Compound & Symmetry & Method & Estimated E$_{gap}$ [eV] \\
\hline
BaAsF5 & P63/mmc & ML-HSE06 hybrid DFT & 6.67 \\